Rough figures, taken from calculations and perturbed at random.

In the case of the Sc-on-Al or Sc-on-Ga substitutional defect at the interface of Al0.25Ga0.75N on (0001) GaN (2.85×10¹⁴ per cm²), the E_rel (Ga site, Al0.25Ga0.75N interior, main interface site = 0) from approximate hybrid DFT (HSE06) is about -0.05 eV.
Approximate hybrid DFT (HSE06) puts the interstitial site energy in the bulk-like region of Si0.5Ge0.5, referenced to the main interfacial site for O as an interstitial at the interface of Si0.5Ge0.5 on Si(111) (1.95×10¹⁴ per cm²) (remark: the alloy is an ordered stand-in) at about 0.0 eV.
For the fluorine interstitial defect at the interface formed by GaAs on the (001) face of germanium (1.55×10¹⁴ per cm²), approximate hybrid DFT (HSE06) gives the interstitial site energy in the bulk-like region of GaAs, referenced to the main interfacial site as 0.34 eV.
Entry for S in place of Ge or Si at the interface of Si0.5Ge0.5 on Ge(001) (1.55×10¹⁴ per cm²) (remark: the alloy is an ordered stand-in): approximate DFT (r2SCAN) energy for Ge-site substitution in the sixth atomic plane of Ge with respect to the main interfacial site = 0.3 eV.
The approximate hybrid DFT (HSE06) functional places the energy on the Ge site in the third Si0.25Ge0.75 atomic layer relative to the main interface site for Bi substituting for Ge or Si at the interface of Ge grown on Si0.25Ge0.75(001) (1.59×10¹⁴ per cm²) (remark: the alloy is an ordered stand-in) at about 0.04 eV.
System: the Mn-on-Al or Mn-on-Ga substitutional defect at the interface of Al0.5Ga0.5As on (001) GaAs (1.56×10¹⁴ per cm²); functional: approximate DFT (r2SCAN); energy for Ga-site substitution in the second GaAs atomic layer with respect to the main interfacial site: 0.03 eV.
We consider Tl in place of Ge or Si at the interface of Ge on Si0.25Ge0.75(001) (1.59×10¹⁴ per cm²) (remark: the alloy is an ordered stand-in), for which the approximate DFT (r2SCAN) relative energy E_rel on an interior Ge lattice site (main interface site taken as zero) is 0.0 eV.
For Sn substituting for Ge or Si at the interface between Si0.5Ge0.5 and the Ge(001) substrate (1.55×10¹⁴ per cm²) (remark: the alloy is an ordered stand-in), the E_rel (Si site, Si0.5Ge0.5 interior, main interface site = 0) expected from approximate DFT (r2SCAN) is about 0.06 eV.
Here the E_rel (Al site, In0.5Al0.5As interior, main interface site = 0) for Ga in place of Al or In at the interface of In0.5Al0.5As on InP(001) (1.43×10¹⁴ per cm²) is given by approximate DFT (r2SCAN) as about 0.1 eV.
Approximate DFT (r2SCAN) puts the relative energy E_rel on an interior Si lattice site (main interface site taken as zero) for substitutional Ga on Ge or Si sites at the Ge/Si(110) interface (1.59×10¹⁴ per cm²) at about 0.47 eV.
